ML-DFT (r2SCAN) gives Cs₂H₄Ni (R3̄) a hole effective mass of 26.6 m_e.
ML-r2SCAN+rVV10 gives Hf₂RbScSe₆(223̄) (C2) (from the bulk band edges) an ionization potential of 5.42 eV.
ML-r2SCAN with HSE06 band edges predicts that N on O's site in AgSnO(AsO4) (C2/c) (remark: further charges may be stable) has an ε(1+/0) − Ev of 0.25 eV.
ML-DFT (r2SCAN) predicts that LaNOTi (P1̄) has a shear modulus μ of 71 GPa.